Estimated by a model fitted to DFT

m-hafnium oxide, (Na_Hf + Cu_i) complex by ML-predicted HSE06 (remark: shallow levels aren't counted) -> charge-state transition level (+/0) referenced to the VBM 0.76 eV